Crystal & Method & n-type SBH [eV] \\
\hline
RuAl(110)/wolframite-type ZnWO₄(010) interface & ML-r2SCAN+rVV10 with HSE06 band edges & 0.50 \\
Zn(0001)/rock salt-type LiCl(110) interface & ML-r2SCAN+rVV10 with HSE06 band edges & 3.93 \\
Sb(0001)/Sn-terminated orthorhombic perovskite-type SrSnO₃(010) interface & ML-r2SCAN+rVV10 with HSE06 band edges & 1.05 \\
K(110)/B-type pentoxide-type Ta₂O₅(100) interface & ML-r2SCAN+rVV10 with HSE06 band edges & 0.21 \\
Hf(0001)/Sr-terminated orthorhombic perovskite-type SrSnO₃(010) interface & ML-r2SCAN+rVV10 with HSE06 band edges & -0.21 \\
CuZn(110)/rhombohedral perovskite-type LaAlO₃(101̄0) interface & ML-r2SCAN+rVV10 with HSE06 band edges & 1.87 \\
Rh(001)/rock salt-type KCl(110) interface & ML-r2SCAN+rVV10 with HSE06 band edges & 2.57 \\
CuPd(110)/fluorite-type CeO₂(111) interface & ML-r2SCAN+rVV10 with HSE06 band edges & 0.86 \\
RuAl(110) on Mg2SiO4(100) (olivine structure) & ML-r2SCAN+rVV10 with HSE06 band edges & 3.33 \\
Cd(0001)/rock salt-type LiCl(001) interface & ML-r2SCAN+rVV10 with HSE06 band edges & 3.66 \\
CoAl(110) on TiO2(100) (rutile structure) & ML-r2SCAN+rVV10 with HSE06 band edges & 0.34 \\
Nb(110) on BaF2(110) (fluorite structure) & ML-r2SCAN+rVV10 with HSE06 band edges & 2.33 \\
Ta(110)/lithiophosphate-type Li₃PO₄(110) interface & ML-r2SCAN+rVV10 with HSE06 band edges & 3.61 \\
Ni(001)/wurtzite-type AlN(101̄0) interface & ML-r2SCAN+rVV10 with HSE06 band edges & 3.22 \\
Fe(110)/β-NaFeO2-type MgSiN₂(010) interface & ML-r2SCAN+rVV10 with HSE06 band edges & 2.69 \\
Na(110) on AlF3(01−12) (rhombohedral trifluoride structure) & ML-r2SCAN+rVV10 with HSE06 band edges & 1.70 \\
Ni(001)/TiO2-terminated cubic perovskite-type SrTiO₃(001) interface & ML-r2SCAN+rVV10 with HSE06 band edges & 0.38 \\
Re(0001)/monoclinic tungsten trioxide-type WO₃(1̄01) interface & ML-r2SCAN+rVV10 with HSE06 band edges & 0.04 \\
RuAl(110)/monoclinic tungsten trioxide-type WO₃(1̄01) interface & ML-r2SCAN+rVV10 with HSE06 band edges & -0.04 \\
Rh(111)/scheelite-type HfGeO₄(112) interface & ML-r2SCAN+rVV10 with HSE06 band edges & 3.10 \\
Cd(0001)/olivine-type BeAl₂O₄(100) interface & ML-r2SCAN+rVV10 with HSE06 band edges & 4.58 \\
Ni(001)/orthorhombic perovskite-type LaScO₃(010) interface & ML-r2SCAN+rVV10 with HSE06 band edges & 3.09 \\
Mg(0001)/SiO₂(110) (rutile type) interface & ML-r2SCAN+rVV10 with HSE06 band edges & 2.87 \\
Al(111)/rhombohedral perovskite-type LaAlO₃(101̄0) interface & ML-r2SCAN+rVV10 with HSE06 band edges & 1.26 \\